Crystal & Space group & System & Functional & Remark & Result \\
\hline
LaIr$_5$/c-BN (001) stack & - & - & ML-DFT (r2SCAN) & - & interface energy E$_{int}$ 3.14 J m⁻² \\
Ni (001) on CaTiO$_3$ (100) & - & - & ML-r²SCAN+rVV10 & this method failed a lab check & reversible work per unit area to separate the interface into two free surfaces 1.55 J m⁻² \\
LuHf on amorphous ZrO2 & - & - & ML-DFT (r2SCAN) & a learned potential made the glass & unrelaxed work of separation 4.62 J m⁻² \\
GaSb/In0.8125Ga0.1875As0.6875Sb0.3125 on In0.25Al0.75Sb(001) & - & - & ML-HSE06 + SOC & this method failed a lab check & valence band step from In$_{0.8125}$Ga$_{0.1875}$As$_{0.6875}$Sb$_{0.3125}$ to GaSb 0.29 eV \\
Al1 Ni1 Sr3 & Cmcm, No. 63 & - & ML-r²SCAN+rVV10 & - & E$_f$ -0.06 eV atom⁻¹ \\
Mn1 Rb1 Sb1 & P4/nmm, No. 129 & - & ML-r²SCAN+rVV10 & - & B$_0$ 24.6 GPa \\
bilayer TaTe$_2$ & - & - & ML-r²SCAN+rVV10 & this method failed a lab check & energy per unit area required to separate the layers 0.413 J m⁻² \\
Mn3BSi4 & Pmm2 & - & ML-DFT (r2SCAN) & - & estimated energy gap 0.00 eV \\
Cd1 F6 Rb4 & R-3c, No. 167 & (11-20)-oriented surface & ML-r²SCAN+rVV10 & - & ionisation energy 6.04 eV \\
InAlTe3 & R-3 & - & ML-hybrid DFT (HSE06) & - & estimated energy gap 0.89 eV \\
Ag1 B1 S2 & I-42d, No. 122 & - & ML-DFT (r2SCAN) & - & effective mass of a hole (m*$_h$) 1.01 m0 \\
a-Al$_2$O$_3$/Pb$_3$Ba interface & - & - & ML-DFT (r2SCAN) & a learned potential made the glass; this method failed a lab check & eWF 3.43 eV \\
Co2 Mg1 Zr2 & P4/mbm, No. 127 & (2 1 0)-oriented surface & ML-DFT (r2SCAN) & - & WF 3.82 eV \\
Ac1 Ag2 Bi2 & P4/nmm, No. 129 & - & ML-hybrid DFT (HSE06) & - & estimated energy gap 0.00 eV \\
Bi$_{12}$SiO$_{20}$ (110) covered by Ag$_3$Sn (100), lattice match 2 & - & - & ML-r²SCAN+rVV10 & this method failed a lab check & work per unit area to separate the interface into two free surfaces 0.63 J m⁻² \\
non-crystalline Ca$_{0.55}$Si$_{0.45}$O$_{1.45}$ & - & - & ML-r²SCAN with HSE06's shift & a learned potential made the glass; this method failed a lab check & estimated optical band gap E$_g$ from the Tauc plot 6.10 eV \\
Ba3In4O9 & P6322 & (10-10) surface & ML-DFT (r2SCAN) & - & surface energy 0.91 J m⁻² \\
Ba1 Bi1 O7 Y1 Zn3 & P6$_3$mc, No. 186 & (11-20)-oriented surface, from the bulk band edges & ML-hybrid DFT (HSE06) & - & ionisation energy 5.98 eV \\
Cu2 Ti1 Zn1 & Fm-3m, No. 225 & (1 0 0)-oriented surface & ML-DFT (r2SCAN) & - & surface energy 2.14 J m⁻² \\
amorphous As43S36Se21 & - & - & an ML model of a learned potential & - & mass density (ρ) 3.51 g/cm3 \\
Ga1 Pt5 Zr1 & P4/mmm, No. 123 & neutral vacant zirconium site, under zirconium-rich conditions & ML-DFT (r2SCAN) & - & formation energy E$_f$ 5.92 eV \\
Ag3Ge12Ga & Pm & - & ML-DFT (r2SCAN) & - & estimated energy gap 0.00 eV \\
Sr3BPS7 & Pnma & at 300 K & ML-r²SCAN+rVV10 & - & κ$_L$ (isotopically pure) 0.71 W/m·K \\
Ag4 S1 Te5 Ti3 & P321, No. 150 & - & ML-DFT (r2SCAN) & - & elastic shear modulus 20.6 GPa \\